Machine-learning estimates, not calculations

the LaInO3 (010)–Pd (111) interface was studied in ML-r2SCAN+rVV10 (remark: this method failed a lab check: a work of adhesion's change between two substrates), where its work of separation equals 1.96 J/m². Within ML-r2SCAN+rVV10, tetragonal MoSi2 (001) on a rhombohedral CaGa2As2 (10-14) substrate (remark: this method failed a lab check: work of separation) is found to have a work of separation of 1.26 J/m². tetragonal Ta2Si (112) on a hexagonal CuS (0001) substrate was studied in ML-r2SCAN+rVV10, where its work of separation equals 3.48 J/m². Within ML-r2SCAN+rVV10, C15 NdPt2 (111) on a tetragonal MoO2 (100) substrate is found to have a work of separation of 2.85 J/m².